Surrogate-model predictions for known or invented materials (not calculations):

[ML-r2SCAN+rVV10] Bi2Te3 bilayer (remark: this method failed a lab check): reversible work of separation per unit interface area = 0.30 J m⁻²
[ML-r2SCAN+rVV10] Ba(OH)2(H2O) bilayer (remark: this method failed a lab check): reversible work of separation per unit interface area = 0.58 J m⁻²